# Properties predicted by machine learning for possibly hypothetical materials (not calculations)

formula, space group, method, shear modulus [GPa]
YZr20Fe3Cu3P6, "Cm, #8", ML-r2SCAN+rVV10, 61
Ba4Re10Bi6O45, "Pbcn, #60", ML-r2SCAN, 31